lead(111) on anti-rutile-type dititanium nitride (110) was studied in ML-r²SCAN+rVV10 (remark: this method failed a lab check), where its ideal work of separation (W_sep) equals 2.24 J/m^2.

Within ML-r²SCAN+rVV10, cobalt aluminide (110) on molybdenum disilicide-type molybdenum disilicide (110) (remark: this method failed a lab check) is found to have an ideal work of separation (W_sep) of 3.92 J/m^2.

Cd(0001) on Ta3N5(011) (pseudobrookite structure) was studied in ML-r²SCAN+rVV10 (remark: this method failed a lab check), where its ideal work of separation (W_sep) equals 0.70 J/m^2.

nickel monoaluminide (110) on shcherbinaite-type vanadium pentoxide (001) was studied in ML-r²SCAN+rVV10 (remark: this method failed a lab check), where its ideal work of separation (W_sep) equals 1.41 J/m^2.

Within ML-r²SCAN+rVV10, titanium nitride (001) on ζ-Fe2N-type divanadium carbide (111) (remark: this method failed a lab check) is found to have an ideal work of separation (W_sep) of 2.98 J/m^2.

Within ML-r²SCAN+rVV10, Na(110) on AlF3(10−10) (rhombohedral trifluoride structure) (remark: this method failed a lab check) is found to have an ideal work of separation (W_sep) of 0.53 J/m^2.

Within ML-r²SCAN+rVV10, cobalt(0001) on rock salt-type magnesium oxide (001) (remark: this method failed a lab check) is found to have an ideal work of separation (W_sep) of 0.87 J/m^2.

Within ML-r²SCAN+rVV10, titanium nitride (001) on cubic perovskite-type strontium molybdate(IV) (110) (remark: this method failed a lab check) is found to have an ideal work of separation (W_sep) of 1.71 J/m^2.

Within ML-r²SCAN+rVV10, rhodium(111) on WC-terminated ζ-Fe2N-type ditungsten carbide (110) (remark: this method failed a lab check) is found to have an ideal work of separation (W_sep) of 4.89 J/m^2.

Within ML-r²SCAN+rVV10, cobalt aluminide (110) on zircon-type hafnium silicate (101) (remark: this method failed a lab check) is found to have an ideal work of separation (W_sep) of 1.36 J/m^2.

lead(111) on B-terminated aluminium diboride-type niobium diboride (0001) was studied in ML-r²SCAN+rVV10 (remark: this method failed a lab check), where its ideal work of separation (W_sep) equals 1.58 J/m^2.

Ni(111) on BaWO4(101) (scheelite structure) was studied in ML-r²SCAN+rVV10 (remark: this method failed a lab check), where its ideal work of separation (W_sep) equals 0.63 J/m^2.

thallium(0001) on alumina(0001) (corundum type) was studied in ML-r²SCAN+rVV10 (remark: this method failed a lab check), where its ideal work of separation (W_sep) equals 0.66 J/m^2.

Within ML-r²SCAN+rVV10, titanium aluminide (101) on wolframite-type magnesium tungstate (010) (remark: this method failed a lab check) is found to have an ideal work of separation (W_sep) of 1.21 J/m^2.

lanthanum(001) on W-terminated CuAl2-type ditungsten boride (001) was studied in ML-r²SCAN+rVV10 (remark: this method failed a lab check), where its ideal work of separation (W_sep) equals 3.02 J/m^2.

Within ML-r²SCAN+rVV10, rhodium(001) on Ta-terminated tantalum nitride (0001) (ε-TaN type) (remark: this method failed a lab check) is found to have an ideal work of separation (W_sep) of 6.59 J/m^2.